Ca2Cu3SbAl4 [P63mc, hexagonal] by ML-DFT (r2SCAN) → enthalpy of formation -0.37 eV/atom
Zn0.125Mg0.875S0.8125Te0.1875/InxAl1−xP (x = 0.5) heterojunction, coherently strained to (001)-oriented GaAs by ML-HSE06 with spin–orbit coupling (remark: this method failed a lab check) → CBO (In0.5Al0.5P relative to Zn0.125Mg0.875S0.8125Te0.1875) -0.23 eV
LuSeI [Fmmm, orthorhombic], at 300 K by ML-r2SCAN+rVV10 → isotopically pure κph 1.84 W/m·K
Sc/AlGaN2(0001) contact by ML-DFT (r2SCAN) → interfacial energy per unit area (γ_int) -4.34 J/m^2
Fe5B6 [Cmmm], (111) surface by ML-DFT (r2SCAN) → r2SCAN-calculated adsorption energy E_ads for H2O -0.58 eV
tristrontium tungstate [P-1, triclinic] by ML-hybrid DFT (HSE06) → high-frequency relative permittivity 3.63
a-ZrO2–crystalline MoScN2 interface by ML-DFT (r2SCAN) (remark: a learned potential made the glass) → unrelaxed W_sep 2.20 J/m^2
Ge(TeO3)2 [P21/c], Ge on Te's site by ML-r2SCAN with HSE06 band edges (remark: further charges may be stable) → trap level Et − Ev (0/-) 3.24 eV
RbBr(100) [Fm-3m]/IrF3(01-12) [R-3c] heterojunction by ML-r2SCAN+rVV10 with HSE06 band edges → VBO (RbBr relative to IrF3) -1.08 eV
Al2Si3N6 [Cm], (201) surface by ML-r2SCAN+rVV10 → VBM depth below vacuum 5.89 eV
amorphous germanium-antimony-tellurium (5 at.% Ge, 11 at.% Sb and 84 at.% Te) by ML-r2SCAN+D3 (remark: a learned potential made the glass) → formation energy 0.08 eV/atom
bilayer Ti2PS2 by ML-r2SCAN+rVV10 (remark: this method failed a lab check) → work of separation W_sep 0.371 J/m^2